Estimates for ideal, clean interfaces

According to ML-predicted r2SCAN+rVV10, TaN(112̄0) [P6̄m2] on a tetragonal SnO₂(100) substrate (remark: this method failed a lab check: work of separation) has a work of separation of 3.15 J/m².
According to ML-predicted r2SCAN+rVV10, the Pb(111)/calcite-structured MgCO₃(101̄4) interface (remark: this method failed a lab check: a work of adhesion's change between two substrates) has a work of separation of 0.33 J/m².
According to ML-predicted r2SCAN+rVV10, monoclinic CuAl(001) on a cubic CdS(110) substrate (remark: this method failed a lab check: work of separation) has a work of separation of 1.49 J/m².
According to ML-predicted r2SCAN+rVV10, tetragonal LaCuOS(102) on a cubic LiBr(100) substrate has a work of separation of 0.75 J/m².